# Values estimated by a neural network for real and hypothetical materials

According to ML-r2SCAN+U and HSE06, Mo<sub>2</sub>MnNdCaP<sub>2</sub>O<sub>15</sub> (space group I-4, No. 82) has an optical permittivity ε<sub>opt</sub> of 3.60. According to ML-r2SCAN and r2SCAN+rVV10, ordered Cs<sub>0.5</sub>K<sub>0.5</sub>TlCl<sub>4</sub> (space group Fmmm, No. 69) has an optical permittivity ε<sub>opt</sub> of 2.96. According to ML-r²SCAN, Cs15Zn2Sn3Sb4N9 (space group C2/m) has an electronic contribution to the dielectric constant from r2SCAN of 5.03. At the ML-r²SCAN level, Co<sub>2</sub>MgS<sub>4</sub> (space group Fd-3m, No. 227) shows an optical permittivity ε<sub>opt</sub> of 10.2. According to ML-HSE06, MgHfSr<sub>6</sub>Si<sub>3</sub>O<sub>18</sub> (space group P4, No. 75) has an optical permittivity ε<sub>opt</sub> of 2.96. At the ML-HSE06 level, ScLi<sub>3</sub>Cl<sub>6</sub> (space group C2, No. 5) shows an optical permittivity ε<sub>opt</sub> of 2.93. According to ML-HSE06, Zr<sub>2</sub>MnSr<sub>3</sub>O<sub>9</sub> (space group P-3m1, No. 164) has an optical permittivity ε<sub>opt</sub> of 4.64. At the ML-r²SCAN level, HfCuYS<sub>4</sub> (space group Imma, No. 74) shows an electronic contribution to the dielectric constant from r2SCAN of 8.6. According to ML-r2SCAN and HSE06, RuInZn<sub>2</sub>O<sub>6</sub> (space group C2/c, No. 15) has an optical permittivity ε<sub>opt</sub> of 5.20. According to ML-HSE06, on the structure from r2SCAN, Mo<sub>3</sub>Bi<sub>2</sub>O<sub>12</sub> (space group Pbcn, No. 60) has a HSE06 electronic dielectric constant of 3.80. According to ML-HSE06, Mo<sub>3</sub>Sc<sub>3</sub>Er<sub>3</sub>S<sub>16</sub> (space group Fdd2, No. 43) has an optical permittivity ε<sub>opt</sub> of 7.55. At the ML-r²SCAN level, V<sub>3</sub>AlSiO<sub>11</sub> (space group C2, No. 5) shows an electronic contribution to the dielectric constant from r2SCAN of 3.08.